Predictions of a model fitted to DFT:

We ran ML-DFT-r2SCAN on Ta3Lu/HfSiO4 (remark: a learned potential made the glass; this method failed a lab check) and found that its effective work function of the metal on the dielectric is 3.8 eV.